These calculated values have been blurred a little, so none is exact.

With approximate HSE06 + SOC, the Φ_Bn shift for an amorphous Ti0.50(Si,Ge)0.50 contact to Si0.5Ge0.5 with Sb substituting for Si in the film (site 5 of sample 21, neighbours: 7 Ti, 1 Ge) is about 0.14 eV.
The barrier height for electrons going from InAs0.3125P0.6875 to Zn0.8125Mg0.1875Se0.4375Te0.5625 for the InAsP (68.75% P)/Zn0.8125Mg0.1875Se0.4375Te0.5625 interface, (110) orientation, at the in-plane lattice constant of InP (remark: this method failed a lab check: barrier for electrons), according to approximate HSE06 + SOC, is about 0.7 eV.
For the electron injection barrier for ZrPt3 deposited on 6H-SiC(0001) (remark: this method failed its lab check), the approximate r2SCAN with HSE06 band edges value is 1.3 eV.
In the approximate HSE06 description of O on Se's site next to P on Se's site in 2H-WSe2 (P63/mmc), the pairing energy (isolated defects minus complex) for neutral defects is 0.7 eV.
Based on approximate r2SCAN (VASP, relaxed), the E_seg (bulk → site) for Ga substituting for Si in plane 3 (site 3, 4 Si neighbors) at the a-Ti0.50Si0.50/Si interface, sample 1 is estimated at about -0.84 eV.
When a defect pair of interstitial lithium and silicon substituting for hafnium in monoclinic HfO2 is treated with approximate HSE06, the pairing energy (isolated defects minus complex) for neutral defects is about 1.68 eV.
Going by approximate r2SCAN+rVV10 with HSE06 band edges, the barrier height for electrons going from PtSe2 to GeI2 for a vertical GeI2/PtSe2 heterostructure of monolayers should be 0.35 eV.
Based on approximate r²SCAN, the energy for Si-site substitution in the sixth atomic plane of Si with respect to the main interfacial site for the Si0.5Ge0.5/Si(111) heterostructure with an interfacial Ge or Si atom replaced by Sn (1.95×10¹⁴ cm⁻²) (remark: the alloy is an ordered stand-in) is estimated at 0.1 eV.
In the case of a defect pair of interstitial fluorine and a substitutional tin atom in Si, the metastable ε(0/-1) − E_v from approximate r²SCAN is about 0.2 eV.
Property: change in the band offsets of AlAs relative to GaAs; system: Bi in place of As at the interface of AlAs on GaAs(001) (1.56×10¹⁴ per cm²); approximate r²SCAN value: 0.00 eV.
The unrelaxed W_sep obtained with approximate r2SCAN+rVV10 for ML GeS in contact with TiSe2 is about 0.25 J m⁻².
For I in Ti at 500 K, we find the approximate r²SCAN Gibbs free energy of grain boundary segregation to be -0.4 eV.
At the approximate HSE06 (VASP, unrelaxed, k points: 2) level, the E_seg (bulk → site) for As for Si in plane 4 (site 1, with 4 Si as neighbours) at a contact of amorphous Ti0.50Si0.50 on Si, sample 14 is about -0.24 eV.
